Calculated results with some random noise added

approximate HSE06 run on monoclinic ZrO2 (P21/c), complex of a Cl-for-O substitution and the O self-interstitial (Cl_O–O_i) finished: pairing energy for Cl_O^+ + O_i^2- → (Cl_O-O_i)^- (positive = bound) = 1 eV
approximate HSE06 run on wurtzite AlN (P63mc), Be on Al's site next to Zn on Al's site finished: pairing energy for Be_Al^- + Zn_Al^- → (Be_Al-Zn_Al)^2- (positive = bound) = -0.45 eV